## amorphous Sb20As5Se72Te3
ML-r²SCAN+rVV10 results
remark: a learned potential made the glass
Young's modulus of elasticity: 17.0 GPa

## amorphous zinc scandium indium oxide (Zn0.41Sc0.33In0.26O1.295)
ML-r²SCAN+rVV10 results
remark: a learned potential made the glass
Young's modulus of elasticity: 109 GPa

## a-SiBON (31.8 at.% Si, 3.1 at.% B, 58.6 at.% O and 6.5 at.% N)
ML-r²SCAN+rVV10 results
remark: a learned potential made the glass
Young's modulus of elasticity: 75 GPa

## amorphous tantalum silicon boron oxide (Ta0.74Si0.19B0.07O2.335)
ML-r²SCAN+rVV10 results
remark: a learned potential made the glass
Young's modulus of elasticity: 82 GPa

## amorphous Hf31Te64Se5
ML-r²SCAN+rVV10 results
remark: a learned potential made the glass
Young's modulus of elasticity: 32.8 GPa

## amorphous Sb13As9Te78
ML-r²SCAN+rVV10 results
remark: a learned potential made the glass
Young's modulus of elasticity: 20.0 GPa

## a-TiLaON (38.6 at.% Ti, 3.4 at.% La, 9.9 at.% O and 48.2 at.% N)
ML-r²SCAN+rVV10 results
remark: a learned potential made the glass
Young's modulus of elasticity: 164 GPa

## amorphous C62H38 at 2.724 g/cm³
ML-r²SCAN+rVV10 results
remark: a learned potential made the glass
Young's modulus of elasticity: 523 GPa

## a-HfAlON (28.2 at.% Hf, 12.7 at.% Al, 26.6 at.% O and 32.5 at.% N)
ML-r²SCAN+rVV10 results
remark: a learned potential made the glass
Young's modulus of elasticity: 169 GPa

## a-Si0.203B0.29N0.507:H (31 at.% H, mass density 2.492 g cm⁻³)
ML-r²SCAN+rVV10 results
remark: a learned potential made the glass
Young's modulus of elasticity: 195 GPa

## W-B-Mo amorphous alloy (27 at.% B and 12 at.% Mo, balance W)
ML-r2SCAN meta-GGA results
remark: a learned potential made the glass; the modulus is about 15% above a fully relaxed glass's
Young's modulus of elasticity: 271 GPa

## amorphous zinc gallium scandium oxide (Zn0.45Ga0.35Sc0.2O1.275)
ML-r²SCAN+rVV10 results
remark: a learned potential made the glass
Young's modulus of elasticity: 103 GPa